Estimates, from a fitted model

# ML-estimated bulk modulus [GPa]; ML-estimated modulus of elasticity [gigapascals]; ML-estimated highest zone-centre phonon frequency [cm^-1]
V2Zn4Co3N9: 146 170 840
K3H3Ge4Se8: 14.3 21 1300
Ga0.5Fe0.5O2H: 148 190 1900
AlCrO3: 238 350 750
TaCo2O4: 172 160 790
Zr6Al2N [P-3m1]: 121 170 560
F3P: 5.1 9 910
Cd0.3Ni0.7Se: 80 68 250
Cr2GeB: 185 270 620
rhombohedral Ca2As [R-3m]: 48.5 75 240
cubic NdMn2 [Fd-3m]: 64 69 240
Na3YSb2O8: 83 110 750
Nb0.95Zr0.05C0.969: 295 470 600
Pt15Rh4: 263 200 190
orthorhombic Al7Ge39 [Cmc21]: 67 100 340
monoclinic Rh5S8 [C2/m]: 147 190 430
Nb2O3: 179 230 720
Fe2Se3 [Pna21]: 33.7 46 290
Ba6B5N: 25.8 35 810
hexagonal NbTi0.3Mo0.7Mn [P63/mmc]: 202 210 330
EuO6: 28.6 38 1300
SrP3O5: 44.5 59 1100
Nb0.87Mo0.13: 179 100 230
MnSi(OH)6: 57 71 3300
CaSm2In2O7: 153 170 650
CuTaB2: 256 390 720
ErSi2: 97 110 410
Al4SiO4 [P63mc]: 112 150 800
ScO: 173 260 450
Tb2MgIrO6: 175 180 680
CdI: 20.0 23 140
hexagonal Gd0.9Pr0.1 [P63/mmc]: 36.4 53 120